Machine-learning estimates, not calculations

ML-r2SCAN+rVV10 predicts that P63/mmc SrAgP(10-12) on C2/c SrAl4O7(100) has a work of separation of 0.97 J/m².
ML-r2SCAN+rVV10 gives hexagonal Co (10-10)/orthorhombic SiSe2 (110) (remark: this method failed a lab check: work of separation) a work of separation of 0.8 J/m².